Machine-learning estimates, not calculations

| compound | functional | remark | work of separation [J/m²] |
|---|---|---|---|
| Rh(001) on ZnTiO3(0001) (ilmenite structure) | ML-estimated r²SCAN+rVV10 | this method failed a lab check: a work of adhesion's change between two substrates | 1.56 |
| Pn-3m SiC2N4(100) covered by Pa-3 MgSe2(100) | ML-estimated r²SCAN+rVV10 | - | 0.83 |
| R-3m MgAl2Se4(0001) covered by P-3m1 Ba5Nb4O15(0001) | ML-estimated r²SCAN+rVV10 | - | 0.28 |
| I4/mmm In(110) covered by Pm-3m SrTl(111) | ML-estimated r²SCAN+rVV10 | - | 1.39 |
| Fm-3m Rb2PbCl6(110) on P-3m1 Pr2O2Se(0001) | ML-estimated r²SCAN+rVV10 | - | 0.95 |
| P4/nmm Ba2OTe(001) covered by Pnma Ca2Si(001) | ML-estimated r²SCAN+rVV10 | - | 0.49 |
| CuZn(110) bonded to Sn-ended Zr2SnC(0001) (211 MAX type) | ML-estimated r²SCAN+rVV10 | this method has passed no lab check, and failed one on pairs that react | 2.25 |
| I4/mmm Pa(110) on I4/mmm WSi2(001) | ML-estimated r²SCAN+rVV10 | - | 3.77 |
| Pm-3m PrCd(111) covered by Fm-3m Pb(110) | ML-estimated r²SCAN+rVV10 | - | 1.76 |
| P-62m Pd2Ge(11-21) covered by P-3m1 Ag2F(01-11) | ML-estimated r²SCAN+rVV10 | - | 1.61 |
| Pm-3m ScRh3(110) covered by P4/mmm PdHg(110) | ML-estimated r²SCAN+rVV10 | - | 2.75 |
| Pnma Li3PO4(100) covered by Imma BaAg2(011) | ML-estimated r²SCAN+rVV10 | this method failed a lab check: work of separation | 0.57 |
| P4_2/nmc Nb4O5(100) covered by Fd-3m TiW(100) [bcc (100)] | ML-estimated r²SCAN+rVV10 | - | 4.3 |
| I4/mmm Sr4P2O(101) covered by I4/mcm CuAl2(110) | ML-estimated r²SCAN+rVV10 | this method failed a lab check: work of separation | 1.4 |
| R-3m RbTbS2(0001) on Fm-3m CaSe(100) | ML-estimated r²SCAN+rVV10 | - | 0.18 |
| Pm-3m LaMg(100) on Fd-3m ZrMo2(100) | ML-estimated r²SCAN+rVV10 | - | 2.87 |